Estimated by a model fitted to DFT

1. gallium phosphide, Se$_{P}$–Na$_{i}$ center: ML-predicted HSE06 (remark: shallow levels aren't counted) (2+/0) defect level above the top of the valence band 2.09 eV
2. monoclinic hafnium oxide, F$_{O}$–Fe$_{i}$ center: ML-estimated HSE06 binding energy (neutral defects, positive means attraction) 0.65 eV
3. indium phosphide, N$_{P}$–V$_{In}$ center: ML-HSE06 binding energy (neutral defects, positive means attraction) 0.16 eV
4. zinc-blende GaAs (F-43m), Mg on Ga's site next to interstitial F: estimated HSE06 binding energy ((Mg$_{Ga}$–F$_{i}$)$^{2-}$ formed from Mg$_{Ga}^{-}$ + F$_{i}^{-}$, positive means attraction) 0.01 eV